As5RuSi2Sn [P2_1/c] was studied in ML-r2SCAN+rVV10, where its bulk modulus equals 81 GPa. zinc osmium boride (Zn2Os3B6) [C2/c] was studied in ML-r2SCAN, where its bulk modulus equals 256 GPa. Within ML-r2SCAN+U, Al3As2Cr2GaO12 [P-1] is found to have a bulk modulus of 153 GPa. Within ML-r2SCAN, thorium gold aluminum silicide (Th2Au3Al4Si2) [Cmmm] is found to have a bulk modulus of 119 GPa. BaSr3Zr5Al9 intermetallic [P4mm] was studied in ML-r2SCAN, where its bulk modulus equals 55 GPa. bismuth silver iridium oxide (BiAgIrO5) [Cc] was studied in ML-r2SCAN, where its bulk modulus equals 82 GPa. Within ML-r2SCAN, NSi [Pm-3m] is found to have a bulk modulus of 217 GPa. Na6YNi2AgSn4 [P4/mmm] was studied in ML-r2SCAN, where its bulk modulus equals 38 GPa. Within ML-r2SCAN, magnesium copper indium antimonide (Mg2Cu4InSb) [R-3m] is found to have a bulk modulus of 86 GPa. Within ML-r2SCAN, Al3AuCu2IrPdZn [F-43m] is found to have a bulk modulus of 162 GPa. Within ML-r2SCAN, LaPd2Ga intermetallic [Pmmn] is found to have a bulk modulus of 86 GPa. Within ML-r2SCAN, Ca2Pt2AuSn3 [Cm] is found to have a bulk modulus of 81 GPa.